Machine-learning estimates, not calculations

{"formula": "tetragonal CuInSe2 (110) deposited on monoclinic Gd3BiO3 (100)", "xc": "estimated r2SCAN+rVV10", "W_sep [J/m2]": 1.01}
{"formula": "tetragonal NbAs (001) deposited on hexagonal LaZn5 (11-21)", "xc": "estimated r2SCAN+rVV10", "W_sep [J/m2]": 3.42}
{"formula": "tetragonal CoSn2 (100) deposited on cubic LaRu2 (111)", "xc": "estimated r2SCAN+rVV10", "W_sep [J/m2]": 2.52}
{"formula": "I41/amd Sn(110) on Fd-3m NdMg2(111)", "xc": "estimated r2SCAN+rVV10", "W_sep [J/m2]": 2.14}
{"formula": "cubic LuRh2 (110) deposited on cubic Nb3Sn (110)", "xc": "estimated r2SCAN+rVV10", "W_sep [J/m2]": 5.87}
{"formula": "cubic Sc3InN (111) deposited on NaCl-type NdSb (100)", "xc": "estimated r2SCAN+rVV10", "W_sep [J/m2]": 1.54}
{"formula": "hexagonal ZrB2 (10-11) deposited on cubic YH2 (110)", "xc": "estimated r2SCAN+rVV10", "W_sep [J/m2]": 1.96}
{"formula": "cubic ZrMo2 (111) deposited on rhombohedral Ba2PCl (0001)", "xc": "estimated r2SCAN+rVV10", "remark": "this method failed a lab check: work of separation", "W_sep [J/m2]": 1.01}
{"formula": "tetragonal Hf3Si2 (100) deposited on cubic LaTe (100)", "xc": "estimated r2SCAN+rVV10", "W_sep [J/m2]": 1.55}
{"formula": "Fm-3m AcH2(111) on P-3m1 PdTe2(0001)", "xc": "estimated r2SCAN+rVV10", "W_sep [J/m2]": 1.97}
{"formula": "C2/m Sr2Ru3O10(100) on Pnma NiGe(001)", "xc": "estimated r2SCAN+rVV10", "W_sep [J/m2]": 1.79}
{"formula": "R-3m Sb(0001) on I4/mcm Mo2B(101)", "xc": "estimated r2SCAN+rVV10", "W_sep [J/m2]": 2.47}